Learned estimates of DFT results for real and hypothetical materials (not first-principles results):

Zr–La–Si–Al–O glass (10.5 at.% Zr, 10.5 at.% La, 9 at.% Si, 6.1 at.% Al and 63.9 at.% O); ML-r2SCAN+rVV10 (remark: a learned potential made the glass); material density: 4.7 g/cc
MnRh4Zn3 in Pmmm; ML-r2SCAN; electron-phonon resistivity at 300 K: 14 uOhm cm
sodium yttrium zinc silicide (NaY4Zn2Si7) in I41/amd, tetragonal, (100) surface; ML-r2SCAN; workfunction: 3.8 eV
yttrium iron oxide (Y3FeO6) in Ia-3, cubic, O vacancy migration, ion charge: -2, path: the easiest; ML-r2SCAN on a learned potential's paths; migration energy ΔEm: 0.9 eV